Surrogate-model predictions

| formula | theory | remark | work of separation per unit area [J/m^2] |
|---|---|---|---|
| P63/mmc VP(10-10) on P-6m2 MoP(10-10) | ML-estimated r²SCAN+rVV10 | - | 2.9 |
| Be (0001)/MoSe2 (0001) junction | ML-estimated r²SCAN+rVV10 | this method failed a lab check: work of separation | 0.4 |
| V3Si (110)/NdPt2 (110) junction | ML-estimated r²SCAN+rVV10 | - | 4.4 |
| Fd-3m HfW2(110) on P2/c InTaO4(010) | ML-estimated r²SCAN+rVV10 | this method failed a lab check: work of separation | 2.8 |